Learned estimates of DFT results for possibly hypothetical materials.

With ML-r2SCAN+rVV10, we obtain for ZnCs2SbH in No. 11 an electron effective mass of 0.6 m_0.

With ML-DFT-r2SCAN, we obtain for In4Mg2LiF17 in No. 39 an electron effective mass of 0.6 m_0.

Calculations on CsNa6BiB4S6O6 in P-1 with ML-DFT-r2SCAN yield an electron effective mass of 1.2 m_0.

With ML-HSE06 with spin-orbit coupling where it matters, over all directions, we obtain for BeMg4S5 in No. 119 an electron effective mass of 0.3 m_0.

Calculations on Sn3PbS4 in No. 6 with ML-r2SCAN+rVV10 yield an electron effective mass of 0.3 m_0.

With ML-r2SCAN+rVV10, we obtain for AgRb2Cl7 in No. 139 an electron effective mass of 0.4 m_0.

Calculations on Ba8C8I7N8ClO8 in Cc with ML-DFT-r2SCAN yield an electron effective mass of 4 m_0.

With ML-r2SCAN+U, we obtain for WFeNaO4Br in No. 2 an electron effective mass of 5 m_0.